Approximate values: calculated results with some random noise added.

The approximate r2SCAN (VASP, relaxed, k points: 3) number for the change in n-type Schottky barrier height of substitutional B on Si site 4, coordinated by 3 Ti, 1 Ge and 2 Si, in the amorphous layer at the Ti₀.₅₀(Si,Ge)0.50/Si₀.₅Ge₀.₅ interface (wide sample 9) is 0.06 eV.
If approximate r2SCAN (Ansatz, on VASP's structure) is used for Al for Si in the film (site 11, with 7 Ti and 3 Si as neighbours) at a contact of amorphous Ti0.50(Si,Ge)0.50 on Si0.5Ge0.5, wide sample 3, the resulting ΔE_seg (bulk reference) is -0.84 eV.
[approximate r²SCAN] The binding energy of the complex for Cl_O⁺¹ + Zn_Ga⁻¹ ⇌ (Cl_O–Zn_Ga)⁰ (positive means attraction) for the Cl–Zn complex (Cl_O–Zn_Ga) in β-gallium(III) oxide (C2/m) is about 1.06 eV.
The approximate HSE value of the migration barrier for 3D percolation for Si migration by the vacancy mechanism in In2O3 (Ia-3, bixbyite, on In's site, paired with a vacancy of In, charge -2) is about 2.15 eV.
Entry for Zn_Ge or Zn_Si at the Si₀.₅Ge₀.₅/Si(111) interface (1.95×10¹⁴/cm²) (remark: the alloy is an ordered stand-in): approximate r²SCAN interface segregation energy E_seg with respect to bulk Si = -0.49 eV.
In the case of the 2D heterostructure SnSe₂/InSe, the CBO (top layer − the bottom layer) from approximate r2SCAN+rVV10 with HSE06 band edges is about -1.0 eV.
With approximate r2SCAN+rVV10, the work of separation without relaxation for the Fe (100)–single-layer WSe₂ interface is 1.20 J m-2.
For the Sc–Si complex (Sc_Si–Si_C) in 4H-silicon carbide, the approximate HSE metastable E_c − ε(+3/+2) is 2.11 eV.
Approximate r2SCAN (Ansatz) | a Σ9(221) grain boundary in Co with S in hole 1 | GB segregation energy E_seg per defect | about -0.41 eV
For a gallium–oxygen divacancy (V_Ga–V_O) in beta-gallium(III) oxide (C2/m) (remark: a lower state of v_Ga–v_O(+2) may be missing; v_Ga–v_O can rearrange into a lower defect), the approximate HSE ε(+2/0) − E_v is about 1.31 eV.
For C on N's site next to a vacancy of N in Si2N2O (Cmc21) (remark: C_N–v_N(0) can rearrange into a lower defect; C_N–v_N can rearrange into a lower defect; v_N can rearrange into a lower defect), we find the approximate HSE binding energy of the complex for C_N⁻¹ + V_N⁺¹ ⇌ (C_N–V_N)⁰ (positive means attraction) to be about 1.29 eV.
